Estimated by a model fitted to DFT

When Pm-3m ScAl3(110) on P-3m1 ZrTe2(0001) is calculated with estimated r2SCAN+rVV10, the separation work is 0.94 J m-2.
When a film of In(110) on Hf(10-10) is calculated with estimated r2SCAN+rVV10, the separation work is 2.55 J m-2.
We ran estimated r2SCAN+rVV10 on P-62m Pd2Si(10-10) on P4/mcc TaTe4(100) and found that its separation work is 1.26 J m-2.
When Fm-3m Ir(111) on P21/m NbSe3(10-1) is calculated with estimated r2SCAN+rVV10, the separation work is 1.26 J m-2.
When a film of Rh(100) on NiS(11-20) is calculated with estimated r2SCAN+rVV10, the separation work is 3.02 J m-2.
When a film of Ge(111) on CaBr2(010) is calculated with estimated r2SCAN+rVV10, the separation work is 0.52 J m-2.
When Ir(001) deposited on SrO-terminated SrTiO3(001) is calculated with estimated r2SCAN+rVV10 (remark: this method failed a lab check: a work of adhesion's change between two substrates), the ideal work of separation (W_sep) is 1.23 J m-2.
When a film of LaH2(111) on Th2N2Te(101) is calculated with estimated r2SCAN+rVV10 (remark: this method failed a lab check: work of separation), the separation work is 0.85 J m-2.
When a film of YZn(110) on YbHg(110) is calculated with estimated r2SCAN+rVV10, the separation work is 2.33 J m-2.
When Fd-3m ZnRh2O4(110) on F-43m AlSb(110) is calculated with estimated r2SCAN+rVV10, the separation work is 2.56 J m-2.
When Tl(0001) deposited on KBr(110) is calculated with estimated r2SCAN+rVV10 (remark: this method failed a lab check: a work of adhesion's change between two substrates), the ideal work of separation (W_sep) is 0.3 J m-2.
When Pb(001) deposited on Cu2O(111) is calculated with estimated r2SCAN+rVV10 (remark: this method failed a lab check: a work of adhesion's change between two substrates), the ideal work of separation (W_sep) is 1.11 J m-2.
When a film of VNi3(101) on PdCoO2(01-12) is calculated with estimated r2SCAN+rVV10, the separation work is 3.86 J m-2.
When Fm-3m Cu(100) on R-3m NaInSe2(10-14) is calculated with estimated r2SCAN+rVV10 (remark: this method failed a lab check: work of separation), the separation work is 1.18 J m-2.
We ran estimated r2SCAN+rVV10 on Ccce AuSn4(010) on Cmmm Ta5B6(010) and found that its separation work is 2.18 J m-2.
We ran estimated r2SCAN+rVV10 on a film of Sr3V2O8(0001) on InGaO3(0001) and found that its separation work is 0.6 J m-2.